# Output of a DFT surrogate for possibly hypothetical materials

Compound; Symmetry; Theory; r2SCAN-calculated ε_inf
KB3S5; No. 18; ML-r2SCAN meta-GGA; 3.91